Machine-learning estimates, not calculations

estimated HSE06 gives the Fe-Hf pair (Fe(Ge)–Hf(Ge)) in α-quartz GeO2 in P3_121 an E_b for Fe(Ge)^{-1} + Hf(Ge)^{0} -> (Fe(Ge)-Hf(Ge))^{-1} (positive means attraction) of 0.18 eV.
surrogate HSE06 gives the Ga-C pair (Ga(Al)–C(i)) in 2H-AlN an E_b for Ga(Al)^{0} + C(i)^{0} -> (Ga(Al)-C(i))^{0} (positive means attraction) of 0.1 eV.